# Learned estimates of DFT results (not simulated directly)

With ML-PBEsol, we obtain for the (10-12) surface of Zr30Ga5CBi18 (P-31m) a work function of 3.87 eV. With ML-r2SCAN, we obtain for LaPtAu (C2/m) an energy of formation of -1.02 eV/atom. With ML-r2SCAN+rVV10 with HSE06 band edges, we obtain for V(110) on Na2O(111) (antifluorite structure) an electron barrier of 2.32 eV. Calculations on Mg2SiSb2Te (P-6) with ML-r2SCAN+rVV10 yield a mean electron mass of 0.35 m_e.